| compound | space group | functional | resistivity at 300 K [μΩ cm] |
|---|---|---|---|
| BaCu2Ga | R-3m | ML-r2SCAN | 23.6 |
| Ca₆ZnSi₂ (calcium zinc silicide) | Immm, No. 71 | ML-r2SCAN | 87 |
| Ta₆Si₅ (tantalum silicide) | Ibam, No. 72 | ML-r2SCAN | 110 |
| Re₂Al₃As (rhenium aluminum arsenide) | P-3m1, No. 164 | ML-r2SCAN | 43.1 |
| RuPd₂Ge₂ (ruthenium palladium germanide) | I4/mmm, No. 139 | ML-r2SCAN | 12.5 |
| Sc₂RhPt intermetallic | Fm-3m, No. 225 | ML-r2SCAN | 10.0 |
| V₁₂Fe₅Co₁₂ intermetallic | R-3m, No. 166 | ML-r2SCAN | 85 |
| TaMoC (tantalum molybdenum carbide) | P4/nmm, No. 129 | ML-PBEsol with spin–orbit coupling | 14.0 |
| ScHf₂O₆ (scandium hafnium oxide) | P-3, No. 147 | ML-r2SCAN | 77 |
| La3Al7Ga5Ir | C2/m | ML-r2SCAN | 41.3 |
| Li3Ag6In | P21/m | ML-r2SCAN | 10.7 |
| La₅Ni₆ intermetallic | Cmmm, No. 65 | ML-r2SCAN | 81 |
| AuCrTe₂ (gold chromium telluride) | R3m, No. 160 | ML-r2SCAN | 94 |
| Cu₂C (copper carbide) | Cmmm, No. 65 | ML-r2SCAN | 9.5 |
| SrAg₂Al₃ intermetallic | P6/mmm, No. 191 | ML-r2SCAN | 11.9 |
| Ti₄Zn₃P₂N₅ | R3m, No. 160 | ML-r2SCAN | 61 |
| Ba₄Dy₂TlAg₅Au₂ | I-4m2, No. 119 | ML-PBEsol with spin–orbit coupling | 72 |
| Li3Ag3O2 | Pm-3m | ML-PBEsol | 15.8 |
| Sr2AgSnAu2 | Pnma | ML-r2SCAN | 35.0 |
| PrZr₂Ge₂ (praseodymium zirconium germanide) | I4/mmm, No. 139 | ML-r2SCAN | 44.6 |
| C₈In | I4/mmm, No. 139 | ML-PBEsol | 7.7 |
| RaZr2Al10Fe5 | P6/mmm | ML-r2SCAN | 61 |
| U₄PTe₃ | I4/mmm, No. 139 | ML-r2SCAN | 58 |
| Sc₁₃Cr₆Ge₁₆C₃ | Pnma, No. 62 | ML-r2SCAN | 144 |
| MgZnAl intermetallic | Imma, No. 74 | ML-r2SCAN | 7.9 |
| MgPt₉Ga₂ intermetallic | P2/m, No. 10 | ML-r2SCAN | 25.4 |
| Sb₃Te₂ | C2/m, No. 12 | ML-r2SCAN | 51 |
| SrZnSb (strontium zinc antimonide) | F-43m, No. 216 | ML-r2SCAN | 72 |
| La4ZrN5 | I4 | ML-PBEsol | 49 |
| RuIr₂O₇ (ruthenium iridium oxide) | C2/c, No. 15 | ML-PBEsol with spin–orbit coupling | 39.5 |
| Sr₂Au₄AlSn₃ intermetallic | P-4m2, No. 115 | ML-PBEsol with spin–orbit coupling | 22.7 |
| CaAuBi₂ intermetallic | I4/mmm, No. 139 | ML-r2SCAN | 55 |